Estimates for ideal, clean interfaces

Pt(100) on a Sc₂Se₃(001) substrate by ML-r²SCAN+rVV10 (remark: this method failed a lab check: work of separation) → work of separation 1.82 J m-2
CaAgP(10-10) on a hexagonal CdS(10-10) substrate by ML-r²SCAN+rVV10 → work of separation 1.51 J m-2
Ba(110) on Y-ended YB2(0001) (aluminium diboride structure) by ML-r²SCAN+rVV10 (remark: this method has passed no lab check, and failed one on pairs that react) → work of separation 1.14 J m-2
ZrN(100) on an InSb(100) substrate by ML-r²SCAN+rVV10 (remark: this method failed a lab check: work of separation) → work of separation 1.24 J m-2
Hf₂S(0001) on a SiO₂(101) [I-42d] substrate by ML-r²SCAN+rVV10 (remark: this method failed a lab check: work of separation) → work of separation 2.97 J m-2
TiSi₂(010) [Fddd] on a SrCaGe(001) substrate by ML-r²SCAN+rVV10 (remark: this method failed a lab check: work of separation) → work of separation 1.77 J m-2
P42/mbc PdSe(001) on Pm-3m PbTiO3(110) by ML-r²SCAN+rVV10 → work of separation 0.72 J m-2
In₄Se₃(010) on an YCuS₂(100) substrate by ML-r²SCAN+rVV10 → work of separation 0.52 J m-2
BeTe(110) on a Cu₃TaS₄(110) substrate by ML-r²SCAN+rVV10 → work of separation 0.74 J m-2
V(110) on an anatase-type TiO₂(001) substrate by ML-r²SCAN+rVV10 (remark: this method failed a lab check: a work of adhesion's change between two substrates) → work of separation 2.99 J m-2
SrHg(111) on a CoGe(100) substrate by ML-r²SCAN+rVV10 → work of separation 1.92 J m-2
TiSi₂(001) [Fddd] on an IrGe₄(0001) substrate by ML-r²SCAN+rVV10 → work of separation 2.77 J m-2